{"formula": "Sr2MgRh4Ga3", "sg": "#115", "xc": "ML-r²SCAN", "permittivity at 633 nm (ε1)": -5.0}
{"formula": "Ta4Mn9Al3Re2", "sg": "#4", "xc": "ML-r²SCAN+rVV10", "permittivity at 633 nm (ε1)": 3.9}
{"formula": "KLi2BO3", "sg": "#59", "xc": "ML-r²SCAN", "hole Frohlich coupling": 9.9}
{"formula": "SrAg2InF8", "sg": "P-1", "xc": "ML-r²SCAN", "mean sound speed [km/s]": 2.10}